Formula	Theory	Remark	Formation energy [eV/atom]
a-Si27.5Al3.4Ti3.1O66.1	ML-DFT-r2SCAN	a learned potential made the glass	-2.9